Note: every value here is a machine-learned estimate of the named method's result; none was calculated or measured. Some random noise has been added.

Here the neutral-state binding energy for one Co atom in place of a host Ge atom with Mn occupying one Ge site as its nearest neighbour in germanium is given by ML-estimated HSE06 as 1.42 eV.
Our ML-estimated HSE06 estimate of the total neutral-cluster binding energy for a monovacancy with two Be and two Mg substituted in its first shell in germanium is 3.0 eV.
At the ML-estimated HSE06 level, the neutral-pair binding energy (positive when the pair is more stable than its separate neutral parts) for Cr substituting for Ge next to W on the Ge sublattice in Ge (Fd-3m) is 1.7 eV.
Here the trap binding energy (last interstitial only, all species neutral, positive if trapped) for a single AlV defect in Ge (Fd-3m) after capturing the Ag interstitial is given by ML-estimated HSE06 as 2.7 eV.
The entry for the vacancy-centred BeMgV cluster in Ge (Fd-3m) records the ML-estimated HSE06 total neutral-cluster binding energy as 2.3 eV.
The association energy (energy released on pairing, with all species neutral) that ML-estimated HSE06 assigns to SiGe, ordered as zinc blende (the real alloy is random) with the Ba-on-Si substitution sitting right next to F on the Si sublattice is about 3.15 eV.
Modelling Ag at an interstitial site added to a vacancy whose nearest neighbours include three Be in germanium (remark: all defects neutral) with ML-estimated HSE06, one finds that the binding energy of the added interstitial is 3.3 eV.
Note on the defect in Ge (Fd-3m) made by adding the Mo interstitial to a vacancy whose nearest neighbours include four P: interstitial detachment energy (cost of moving the added interstitial far from the cluster, all species neutral) with ML-estimated HSE06 is 3.2 eV.
System: one B atom in place of a host Ge atom and interstitial Zn in adjacent positions in the Ge (Fd-3m) lattice; functional: ML-estimated HSE06; pair binding energy (energy of the isolated neutral defects minus that of the neutral pair): about 1.2 eV.
